Machine-learning estimates, not calculations

| Crystal | Theory | Remark | Result |
|---|---|---|---|
| NiGe(101)/CuPN<sub>2</sub>(100) | estimated r2SCAN+rVV10 | this method failed a lab check: work of separation | interface separation energy 2.53 J/m² |
| Co<sub>2</sub>MnGa(110)/Ti<sub>3</sub>AlC(111) | estimated r2SCAN+rVV10 | - | interface separation energy 4.33 J/m² |
| Pm-3m FeCo(110) on P6322 Ni3N(0001) | estimated r2SCAN+rVV10 | - | interface separation energy 4.56 J/m² |
| Nb<sub>5</sub>Si<sub>3</sub>(100)/NdTe(100) | estimated r2SCAN+rVV10 | - | interface separation energy 2.03 J/m² |
| P-31c Ti3O(0001) on C2/m Ta2Te3(20-1) | estimated r2SCAN+rVV10 | - | interface separation energy 1.98 J/m² |
| TaNi<sub>3</sub>(100)/Pb(100) | estimated r2SCAN+rVV10 | - | interface separation energy 2.3 J/m² |
| P63/mmc MoS2(0001) on P-6m2 InSe(0001) | estimated r2SCAN+rVV10 | - | interface separation energy 0.27 J/m² |
| Ru(0001) on a Na<sub>2</sub>O(110) (antifluorite type) substrate | estimated r2SCAN+rVV10 | this method failed a lab check: a work of adhesion's change between two substrates | work of interfacial separation per unit area 1.24 J/m² |